Predictions of a model fitted to DFT for known or invented materials (not calculations).

Compound & Symmetry & Functional & Result \\
\hline
MgSbF5 & P-1 & ML-r2SCAN & electronic dielectric permittivity ε$_{el}$ (r2SCAN meta-GGA) 2.4 \\
willemite (O$_{4}$SiZn$_{2}$) & - & ML-r2SCAN & electronic dielectric constant 3.0 \\
Sc2VSiNi3O10 & P-1 & ML-HSE06 & electronic dielectric constant 4.3 \\
Ac$_{2}$Be$_{2}$O$_{5}$ & No. 46 & ML-r2SCAN & electronic dielectric permittivity ε$_{el}$ (r2SCAN meta-GGA) 4.0 \\
ZnNiO2 & R-3m & ML-r2SCAN+U and HSE06 & electronic dielectric constant 4.7 \\
BiLaLuS$_{8}$Sb & No. 13 & ML-HSE06 & electronic dielectric constant 8 \\
GaH$_{8}$KN$_{4}$ & No. 4 & ML-r2SCAN and r2SCAN+rVV10 & electronic dielectric constant 2.6 \\
AsPRh & No. 4 & ML-HSE06 & electronic dielectric constant 19 \\
AlN$_{3}$Sc$_{2}$ & No. 31 & ML-r2SCAN & electronic dielectric constant 7.2 \\
Sr9Mn4Ni2SbO21 & Pbcm & ML-r2SCAN+U & electronic dielectric constant 4.9 \\
GaO$_{6}$PdRh & No. 102 & ML-r2SCAN & electronic dielectric permittivity ε$_{el}$ (r2SCAN meta-GGA) 16 \\
Sr2La2O5 & C2/m & ML-r2SCAN & electronic dielectric constant 3.8 \\
Ba2PdO3 & Immm & ML-r2SCAN & electronic dielectric constant 5.6 \\
NaMg(SO$_{4}$)Mo·2H$_{2}$O & No. 11 & ML-HSE06 & electronic dielectric constant 2.8 \\
Mg$_{5}$O$_{3}$STe & No. 46 & ML-r2SCAN & electronic dielectric permittivity ε$_{el}$ (r2SCAN meta-GGA) 4.4 \\
Al$_{2}$O$_{6}$ScY & No. 26 & ML-r2SCAN & electronic dielectric permittivity ε$_{el}$ (r2SCAN meta-GGA) 4.0 \\